Machine-learning estimates, not calculations

Formula, Symmetry, Case, Theory, Remark, Result
wurtzite GaN, -, Ag on the Ga site neighboring P on the N site, ML-estimated HSE06, shallow levels aren't counted, charge-state transition level (0/−1) referenced to the VBM 1.3 eV
bixbyite In2O3, Ia-3, Be on In's site next to a vacancy of In, ML-estimated HSE06, shallow levels aren't counted, charge-state transition level (−1/−3) referenced to the VBM 2.51 eV
ZrSiO₄, "I4₁/amd, no. 141", Hf on the Zr site neighboring W on the Zr site, surrogate HSE06, shallow levels aren't counted, charge-state transition level (+2/+1) referenced to the VBM 3.03 eV
ZB InP, -, Ni at an interstitial site neighboring vanadium at an interstitial site, surrogate HSE06, shallow levels aren't counted, charge-state transition level (+3/+2) referenced to the VBM 0.25 eV
BN, F-43m, C on B's site next to interstitial Co, surrogate HSE06, shallow levels aren't counted, charge-state transition level (−1/−2) referenced to the VBM 5.63 eV
cubic Y₂O₃, "Ia3̄, no. 206", C on the O site neighboring Cl on the O site, surrogate HSE06, shallow levels aren't counted, charge-state transition level (+2/+1) referenced to the VBM 2.82 eV
HfO₂, "Pca2₁, no. 29", Mg on the Hf site neighboring Sn on the Hf site, surrogate HSE06, shallow levels aren't counted, charge-state transition level (0/−2) referenced to the VBM 1.29 eV
diamond cubic Si, Fd-3m, Se on Si's site next to interstitial Be, estimated HSE06, shallow levels aren't counted, charge-state transition level (+2/+1) referenced to the VBM 0.56 eV
alpha-quartz SiO₂, "P3₂21, no. 154", Be on the Si site neighboring Mg on the Si site, ML-predicted HSE06, shallow levels aren't counted, charge-state transition level (−2/−3) referenced to the VBM 4.67 eV
beta-SiC, -, As on the Si site neighboring a Si vacancy, ML-predicted HSE06, shallow levels aren't counted, charge-state transition level (+1/0) referenced to the VBM 0.81 eV
monoclinic ZrO2, P21/c, I on O's site next to Zn on Zr's site, ML-HSE06, shallow levels aren't counted, charge-state transition level (+3/+1) referenced to the VBM 0.73 eV
cubic diamond (C), -, Au at a substitutional site neighboring a C self-interstitial, surrogate HSE06, shallow levels aren't counted, charge-state transition level (0/−1) referenced to the VBM 2.72 eV